Machine-learning estimates for possibly hypothetical materials

Calculations on Li13TaBe3F24 (R3m) with ML-r²SCAN yield a bulk modulus of 52 GPa.